Predictions of a model fitted to DFT for possibly hypothetical materials

- interface between ScPd3 and CdTe(001): ML-r2SCAN meta-GGA interfacial energy σ 0.45 J m⁻²
- TaMgON glass (21.8 at.% Ta, 16.4 at.% Mg, 43.9 at.% O and 17.9 at.% N): ML-r2SCAN meta-GGA (remark: a learned potential made the glass) ε(0) 18.4
- Rb2TlGaO4 [I-42m]: ML-r2SCAN meta-GGA shear modulus G 22.2 GPa
- (0 0 1) PtCo surface [P21/m]: ML-r2SCAN meta-GGA WF 5.17 eV
- AuNpS2 [R-3m]: ML-r²SCAN+rVV10 predicted Eg 0.86 eV
- monolayer InSe on Pt(111): ML-r²SCAN+rVV10 with HSE06 band edges (remark: this method failed a lab check) n-SBH 0.65 eV
- zinc tin hafnium gallium oxide glass (Sn/(Zn+Sn+Hf+Ga) = 0.27, Hf/(Zn+Sn+Hf+Ga) = 0.15, Ga/(Zn+Sn+Hf+Ga) = 0.09): ML-r2SCAN meta-GGA (remark: a learned potential made the glass) ε(0) 15.0
- amorphous SiO2/HfO2 gate stack with 50% V–50% Yb oxide dipole layer: ML-r2SCAN meta-GGA (remark: a learned potential made the glass; this method failed a lab check; the HfO2 is largely crystalline) shift in threshold voltage -0.117 V
- RbCu4Lu6O15 [Im-3m]: ML-r2SCAN meta-GGA E_form -2.54 eV/atom
- film of trigonal Te(10-10) on rhombohedral CuRhO2(01-12): ML-r²SCAN+rVV10 with HSE06 band edges valence band discontinuity ΔEv (positive if higher in Te) 0.85 eV
- Pa2CuTe [Cmcm]: ML-r2SCAN meta-GGA Drude plasma energy ħΩ_p 2.33 eV
- Ga4N3As [P-43m], V(Ga) migration, ion charge: 3, path: the easiest: ML-r²SCAN+rVV10 on a learned potential's paths activation barrier for hopping 1.99 eV
- amorphous P8S92: ML-r²SCAN+rVV10 (remark: a learned potential made the glass) dens. 2.05 g/cc
- bilayer CoPS3: ML-r²SCAN+rVV10 (remark: this method failed a lab check) interfacial work of separation 0.294 J m⁻²
- SrLa2Ga6 [P6/mmm]: ML-r2SCAN meta-GGA Drude plasma energy ħΩ_p 3.06 eV
- AlBaMgSiON glass (21.9 at.% Al, 9.5 at.% Ba, 9 at.% Mg, 7.1 at.% Si, 26.2 at.% O and 26.2 at.% N): ML-r²SCAN+rVV10 (remark: a learned potential made the glass) dens. 3.75 g/cc
- indium gallium tin zinc oxide glass (Ga/(In+Ga+Sn+Zn) = 0.3, Sn/(In+Ga+Sn+Zn) = 0.12, Zn/(In+Ga+Sn+Zn) = 0.11): ML-r2SCAN meta-GGA (remark: a learned potential made the glass) ε(0) 14.6
- barium tantalum germanium oxide glass (Ta/(Ba+Ta+Ge) = 0.33, Ge/(Ba+Ta+Ge) = 0.13): ML-r2SCAN meta-GGA (remark: a learned potential made the glass) ε(0) 13.7
- YNb2Ni3Ru6 [P4/mmm]: ML-r2SCAN meta-GGA predicted Eg 0.00 eV
- (0 0 1) TiPdGe surface [Pnma]: ML-r2SCAN meta-GGA surface energy σ 1.96 J m⁻²
- NiVTe [P-3m1], (10-11) surface: ML-BEEF-vdW, on RPBE's structures BEEF-vdW hydrogen adsorption energy E_ads -0.28 eV
- Pd7Cu [Fm-3m], Cu and Pd on each other's sites, charge: 0: ML-r2SCAN meta-GGA site-exchange energy for two neighboring atoms 0.04 eV
- Ge–As–S glass (9 at.% Ge, 55 at.% As and 36 at.% S): ML-r2SCAN meta-GGA (remark: a learned potential made the glass) ε(0) 10.7
- Rb3Mg3TlRu2O11 [P-1]: ML-r2SCAN meta-GGA (remark: without LO-TO splitting) ω_max(Γ) 728 cm^-1